Learned estimates of DFT results for materials that may not exist (not first-principles results).

tetragonal Ba2Al2Se5 (space group I-42m)
functional: ML-r2SCAN shifted to the HSE06 gap
α_direct at λ = 589 nm: 0.0 per μm

monoclinic Rb2HgBr4 (space group C2/m)
functional: ML-r2SCAN+rVV10 shifted to the HSE06 gap
α_direct at λ = 589 nm: 0.0 per μm

monoclinic Ba5Bi2O2 (space group C2/m)
functional: ML-r2SCAN shifted to the HSE06 gap + spin-orbit coupling
α_direct at λ = 589 nm: 22.8 per μm

orthorhombic Y2PoS2 (space group Immm)
functional: ML-r2SCAN+rVV10 shifted to the HSE06 gap
α_direct at λ = 589 nm: 0.0 per μm

cubic Rb3TaTe4 (space group I-43m)
functional: ML-r2SCAN+rVV10 shifted to the HSE06 gap
α_direct at λ = 589 nm: 2.4 per μm

rhombohedral K3TaTeSe3 (space group R3m)
functional: ML-r2SCAN+rVV10 shifted to the HSE06 gap
α_direct at λ = 589 nm: 0.0 per μm

monoclinic ordered Rb1.5Na0.5PaTe3 (space group C2/m)
functional: ML-r2SCAN+rVV10 shifted to the HSE06 gap
α_direct at λ = 589 nm: 0.0 per μm

SrSm2CoO5 (space group P4/mbm)
functional: ML-r2SCAN shifted to the HSE06 gap
α_direct at λ = 589 nm: 0.0 per μm

triclinic Cs3Ti6Nb3Au2O26 (space group P-1)
functional: ML-r2SCAN shifted to the HSE06 gap
α_direct at λ = 589 nm: 0.0 per μm

orthorhombic FrLiThS3 (space group Cmcm)
functional: ML-r2SCAN+rVV10 shifted to the HSE06 gap
α_direct at λ = 589 nm: 0.0 per μm

rhombohedral Ba2SrU3N8 (space group R3m)
functional: ML-r2SCAN shifted to the HSE06 gap
α_direct at λ = 589 nm: 0.0 per μm

cubic Cs2KScCl6 (space group Fm-3m)
functional: ML-r2SCAN+rVV10 shifted to the HSE06 gap
α_direct at λ = 589 nm: 0.0 per μm

K2La4O2Cl9 (space group P21/m)
functional: ML-r2SCAN+rVV10 shifted to the HSE06 gap
α_direct at λ = 589 nm: 4.1 per μm

rhombohedral YBi2InO6 (space group R3)
functional: ML-r2SCAN shifted to the HSE06 gap + spin-orbit coupling
α_direct at λ = 589 nm: 0.0 per μm

orthorhombic Cs2MgO2 (space group Ibam)
functional: ML-r2SCAN+rVV10 shifted to the HSE06 gap
α_direct at λ = 589 nm: 0.0 per μm

triclinic BaNbAsO6 (space group P1)
functional: ML-r2SCAN shifted to the HSE06 gap
α_direct at λ = 589 nm: 0.0 per μm